A fitted model's guesses for materials that may not exist (not simulated directly)

When hexagonal Re (10-11) on hexagonal MnBi (10-11) is calculated with ML-r2SCAN+rVV10 (remark: this method failed a lab check), the ideal work of separation (W_sep) is 3.25 J/m2.

We ran ML-r2SCAN+rVV10 on Tc3H6PbBr18Cl4 (C2/c, No. 15) and found that its bulk modulus K is 12.2 GPa.

We ran an ML model of the study of adsorption in HSE06+D4 (starting from r2SCAN's structures) on the (10-1) surface plane of Sr2TiO4 (P21/c, No. 14) and found that its oxygen adsorption energy E_ads at the HSE06-D4 level is 2.18 eV.

When the interface between Re and Ge (001) is calculated with ML-DFT (r2SCAN), the interface energy per unit area is 1.48 J/m2.

When Co4Ga2O9 (P21/c, No. 14) is calculated with ML-DFT (r2SCAN), the low-frequency dielectric constant is 12.6.

When ZnIn(PO4)(SO4) (I-4m2, No. 119) (T/K = 300) is calculated with ML-DFT (r2SCAN), the monoisotopic lattice thermal conductivity is 2.21 W/(m K).

When the AlxGa1−xAs (x = 0.3125)/MgSe interface, pseudomorphic on GaAs(110) is calculated with ML-HSE06 + SOC (remark: this method failed a lab check), the valence band offset ΔE_v (positive if lower in MgSe) is 1.71 eV.

We ran ML-r2SCAN+rVV10 on cubic Cu (100) on cubic InAs (100) (remark: this method failed a lab check) and found that its ideal work of separation (W_sep) is 2.03 J/m2.

We ran ML-hybrid DFT (HSE06) on Ti2TeS3 (C2/m, No. 12) and found that its estimated E_g is 0.00 eV.

We ran ML-r2SCAN+rVV10 with HSE06 band edges on the VS2–single-layer SnS interface (remark: this method failed a lab check) and found that its Schottky barrier to the conduction band is 1.83 eV.

We ran ML-r2SCAN+rVV10 with HSE06 band edges on a B dopant on a Sn site in Sr2SnS4 (Ama2, No. 40) (remark: further charges may be stable) and found that its ε(0/-) − E_v is 1.12 eV.

When Al on Mg's site in MgIn2TiAs4 (I-42m) is calculated with ML-r2SCAN+rVV10 with HSE06 band edges (remark: further charges may be stable), the ε(+/0) − E_v is 1.42 eV.